Surrogate-model predictions

cubic LaTe (100)/cubic AlP (110) interface by surrogate r2SCAN+rVV10 (remark: this method failed a lab check: work of separation) => work of separation per unit area 0.8 J m-2
hexagonal NbN (10-11)/cubic NdB6 (111) interface by surrogate r2SCAN+rVV10 => work of separation per unit area 2.7 J m-2
tetragonal VNi3 (001)/orthorhombic SrBi2Ta2O9 (100) interface by surrogate r2SCAN+rVV10 (remark: this method failed a lab check: work of separation) => work of separation per unit area 3.21 J m-2
orthorhombic PdP2O6 (010)/monoclinic NdSe2 (100) interface by surrogate r2SCAN+rVV10 => work of separation per unit area 0.71 J m-2
C15 ZrW2 (111)/fcc Cu (110) interface by surrogate r2SCAN+rVV10 => work of separation per unit area 4.15 J m-2
Fm-3m SrF2(110) on Fm-3m K2S(110) by surrogate r2SCAN+rVV10 => work of separation per unit area 0.48 J m-2
orthorhombic ScGe (001)/rhombohedral Ni3C (10-14) interface by surrogate r2SCAN+rVV10 => work of separation per unit area 3.7 J m-2
P63/mmc Sm(0001) on Pnma Nb2C(100) by surrogate r2SCAN+rVV10 => work of separation per unit area 3.3 J m-2
cubic BeS (100)/orthorhombic Ag2BaSnS4 (001) interface by surrogate r2SCAN+rVV10 => work of separation per unit area 1.13 J m-2
4H SiC (0001)A/hexagonal LiO (0001) interface by surrogate r2SCAN+rVV10 => work of separation per unit area 4.47 J m-2
β′-NbRu (111)/orthorhombic Pd3Te2 (010) interface by surrogate r2SCAN+rVV10 => work of separation per unit area 3.45 J m-2
orthorhombic Ru2Si (100)/cubic LuMg (110) interface by surrogate r2SCAN+rVV10 => work of separation per unit area 4.32 J m-2